Estimates, from a fitted model

# ML-estimated shear modulus μ [GPa]; ML-estimated thermal expansion coefficient α [×10⁻⁶ K⁻¹]; ML-estimated average volume per atom [Å³]; ML-estimated formation enthalpy per atom [eV/atom]
TaHfGaC | 110 7.6 14.80 -0.73
Ag₃As₂H₃F₁₆ | 7.0 24.9 13.01 -1.83
Ge(FeCu)₂ | 58 15.4 12.51 0.00
Pr₂Bi₂Ge₃Te₁₂ | 16.2 14.4 31.8 -0.58
Be₆C₉N₇ | 49.2 9.0 10.80 -0.23
CaAl2Bi2O7 | 35.1 6.2 14.70 -2.51
Ni₄Sb₅.₄₁Sn₆.₅₉ | 41.3 13.7 22.2 -0.23
ZrScFe (space group P6₃/mmc, no. 194) | 33.0 10.2 19.03 -0.19
CaSn₄O₉ | 74 7.5 12.10 -2.18
Ba3Cl2O2 (space group Pnma) | 19.7 20.3 25.3 -3.02
BaCS₃ | 11.5 23.8 24.3 -1.13
Ba0.3Sr0.7 | 5.7 21.8 57.4 -0.03
Li₂B₂S₄.₈Ti₀.₂ | 13.9 16.2 18.84 -0.93
Ni₄Sn₄Sb₈ | 39.8 13.9 22.7 -0.24
Mn₂.₄₃Fe₀.₄₇Ca₀.₁₂Al₁.₉₈Si₂.₈₅Ti₀.₁₅O₁₂ | 94 5.8 9.88 -2.92
Gd₂Ag₆Ge₃ | 34.5 16.9 19.29 -0.37